Machine-learning estimates, not calculations

At the estimated r²SCAN+rVV10 level, Fd-3m LiGa(111) on Fm-3m CoSi2(111) shows a work of separation of 1.68 J/m².
At the estimated r²SCAN+rVV10 level, cubic Mg<sub>2</sub>Sn (110) with a tetragonal TaTe<sub>4</sub> (100) overlayer (remark: this method failed a lab check: work of separation) shows a work of separation of 0.76 J/m².
At the estimated r²SCAN+rVV10 level, Pm-3m Ti3AlN(100) on Fd-3m Ge(110) (remark: this method failed a lab check: work of separation) shows a work of separation of 2.47 J/m².
According to estimated r²SCAN+rVV10, orthorhombic Rh<sub>2</sub>S<sub>3</sub> (001) with a hexagonal Hf<sub>3</sub>Al<sub>3</sub>C<sub>5</sub> (0001) overlayer (remark: this method failed a lab check: work of separation) has a work of separation of 2.66 J/m².
According to estimated r²SCAN+rVV10, I4/mcm Zr2Ni(101) on Cmcm Pd3Te2(110) has a work of separation of 3.84 J/m².
According to estimated r²SCAN+rVV10, a film of Pt (001) on MoN (10−10) (δ-MoN type) (remark: this method has passed no lab check, and failed one on pairs that react) has a work of separation of 3.39 J/m².
At the estimated r²SCAN+rVV10 level, cubic Nb<sub>3</sub>Sn (111) with a monoclinic Hf<sub>2</sub>Te (100) overlayer shows a work of separation of 2.31 J/m².
According to estimated r²SCAN+rVV10, a film of Tl (0001) on TiAl-terminated Ti<sub>3</sub>AlN (111) (antiperovskite type) (remark: this method has passed no lab check, and failed one on pairs that react) has a work of separation of 1.85 J/m².
At the estimated r²SCAN+rVV10 level, a film of Sr (111) on SrO (001) (rock salt type) (remark: this method failed a lab check: a work of adhesion's change between two substrates) shows a work of separation of 0.58 J/m².
At the estimated r²SCAN+rVV10 level, cubic InAs (110) with a cubic TiTc (110) overlayer (remark: this method failed a lab check: work of separation) shows a work of separation of 2.61 J/m².
At the estimated r²SCAN+rVV10 level, cubic K<sub>2</sub>PdCl<sub>6</sub> (110) with a cubic Pd (110) overlayer (remark: this method failed a lab check: work of separation) shows a work of separation of 1.47 J/m².
At the estimated r²SCAN+rVV10 level, tetragonal CaO<sub>2</sub> (001) with a cubic RhSi (110) overlayer (remark: this method failed a lab check: work of separation) shows a work of separation of 3.41 J/m².
At the estimated r²SCAN+rVV10 level, Fddd TiSi2(010) on R-3 BiI3(01-12) (remark: this method failed a lab check: work of separation) shows a work of separation of 0.95 J/m².
According to estimated r²SCAN+rVV10, Fm-3m Be2C(111) on Pmc21 AlGaN2(110) [wurtzite (10-10)] has a work of separation of 2.7 J/m².
At the estimated r²SCAN+rVV10 level, cubic LuRh<sub>2</sub> (100) with a tetragonal Pd<sub>4</sub>Se (001) overlayer shows a work of separation of 4.68 J/m².
At the estimated r²SCAN+rVV10 level, hexagonal Nb<sub>2</sub>GaC (0001) with an orthorhombic Ti<sub>3</sub>B<sub>4</sub> (001) overlayer shows a work of separation of 3.72 J/m².